Estimated by a model fitted to DFT

Within ML-estimated HSE06, the W_Hf-W_Hf complex in monoclinic HfO2 (P21/c) (remark: shallow levels aren't counted) is found to have an energy of the +3/+2 transition below the conduction band bottom of 3.13 eV.